Estimates, from a fitted model

Columns: ML-estimated atomic volume [Å³/atom]; ML-estimated enthalpy of formation [eV per atom]
PrTiSi | 21.8, -0.68
MgIn2Se2.41Te1.59 | 30.5, -0.77
Cs3BP2O8 [P2_1, No. 4] | 17.32, -2.65
Al2InRb4Cl7 | 31.6, -1.76
DyTiSn | 23.4, -0.63
CaYSi4N7 | 11.29, -1.49
ReC5O8 | 14.85, -1.09
CeZrSb | 27.1, -0.95
Rb3Te3Sn | 42.9, -0.97
Ag2CoSiS4 | 20.1, -0.53
Br8Ir3O2Se4Si2 | 26.9, -0.74
Zr9O2 | 19.16, -1.17
ZnPdI6 | 38.3, -0.38
Ir0.12Cr0.88O2 | 9.76, -1.93
Cs2LiFe3CoF15 | 15.02, -2.70
NaTa2O4 | 12.17, -2.68
Mn3Ag2S6 | 19.10, -0.61
Tb3Mn3Al2Si | 20.0, -0.50
La4MgCu | 31.2, -0.13
Hf2Cu3F14 | 13.39, -2.97
SrSi2N2O2 | 12.65, -2.35
Eu0.97Dy0.03Ni5 | 13.95, -0.19
Li3GaB4O9 | 9.59, -2.59
LiP2 | 18.10, -0.48
Nb4Te9Ru6I4O16 | 20.2, -1.24
In4Si3S12 | 23.2, -0.79
BaCoAsF | 19.71, -1.92
SbAs2 | 24.2, -0.05
SmGa3B4O12 | 9.66, -2.71
AlCdAsSe | 24.9, -0.67
AsH6C6ClO3 | 11.53, -0.32
Li2H2PbC8Cl4O6 | 14.74, -0.85